Output of a DFT surrogate for real and hypothetical materials (not calculations):

formula & space group & theory & result \\
\hline
lithium tin fluoride LiSnF$_{5}$ & Immm & ML-r²SCAN & m$_{h}$ 5.1 m_e \\
RbOsF2Br8 & Pbcn & ML-r2SCAN+rVV10 & m$_{h}$ 4.0 m_e \\
Rb4GeO4 & P2 & ML-r2SCAN, averaged at 300 K, over all directions & mean hole effective mass m$_{h}$* 14.1 m_e \\
Cu1 H5 In5 N6 O1 & P2$_{1}$/c & ML-r2SCAN+rVV10 & m$_{h}$ 3.08 m_e \\